Rough figures, taken from calculations and perturbed at random.

Method: approximate HSE06+SOC; property: valence band offset (first layer relative to the second layer); structure: a Ga0.8125In0.1875As/Ga0.0625In0.9375P heterostructure, (001) orientation, at the in-plane lattice constant of InP; value: 0.7 eV.
Our approximate HSE06 estimate of the binding energy (isolated defects minus complex) for E_F at the CBM for a missing silicon atom neighboring carbon on the silicon site in zinc-blende Si0.5Ge0.5 (compositionally ordered alloy) (remark: C_Si–v_Si(-2) can rearrange into a lower defect; C_Si–v_Si can rearrange into a lower defect; C_Si(0) can rearrange into a lower defect) is 0.29 eV.
Next is wurtz-stannite Cu2CdSiS4(010) with a hexagonal LaCu2(0001) overlayer (remark: this method failed a lab check: a barrier's change between two metals on one substrate), where approximate r2SCAN+rVV10 with HSE06 band edges puts the φ_Bp at about 1.88 eV.
Going by approximate r2SCAN, the dopant energy difference (Si0.75Ge0.25 interior minus Si interior) for Tl replacing Ge or Si at the interface between Si0.75Ge0.25 and the Si(001) substrate (1.69×10¹⁴ cm⁻²) (remark: the alloy is an ordered stand-in) should be -0.2 eV.
Here the charge-state transition level (4+/+) referenced to the VBM for nitrogen on the oxygen site neighboring fluorine on the oxygen site in rutile GeO2 (remark: F_O–N_O(+4) may not be converged) is given by approximate r2SCAN as about -0.75 eV.
Q: What is the approximate dielectric-dependent hybrid+SOC valence band offset (first layer relative to the second layer) for a Ca0.5Sr0.5SnO3/KTaO3 heterostructure, (001) orientation, at the in-plane lattice constant of SrTiO3? A: about -0.45 eV.
For hydrogen at an interstitial site neighboring nitrogen on the oxygen site in hexagonal La2O3 (P-3m1) (remark: N_O–H_i(+5) may not be converged; N_O(+4) may not be converged), we find the approximate PBE0 binding energy (isolated defects minus complex) for N_O^•••• + H_i^• ⇌ (N_O–H_i)^••••• to be -0.72 eV.
For an AlSb/InSb0.4375P0.5625 heterostructure, (110) orientation, at the in-plane lattice constant of AlSb, the valence band offset (first layer relative to the second layer) expected from approximate HSE06+SOC is about 0.01 eV.
Estimated solute–vacancy binding energy E_b (E_b > 0 for attraction) for Ag migration by the vacancy mechanism in W (Im-3m, bcc, on W's site, paired with a vacancy of W) (approximate r2SCAN): 0.6 eV.
Checked the approximate PBE0 charge-state transition level (5+/3+) referenced to the VBM for hydrogen at an interstitial site neighboring carbon on the oxygen site in o-HfO2 (Pca2_1) (remark: C_O–H_i(+5) may not be converged) and got about 2.69 eV.
In this work, the E_seg (from bulk Si) for C in place of Ge or Si at the interface of Si0.5Ge0.5 on Si(111) (1.95×10¹⁴ per cm²) (remark: the alloy is an ordered stand-in) at the approximate r2SCAN level is -0.01 eV.
Approximate HSE06 (Ansatz, unrelaxed, spin orbit: False) segregation energy relative to the bulk for substitutional Sb on Si site 8 of plane 5, with 4 Si nearest neighbors, in wide sample 1 of an amorphous Ti0.50Si0.50 contact to Si: -0.5 eV.
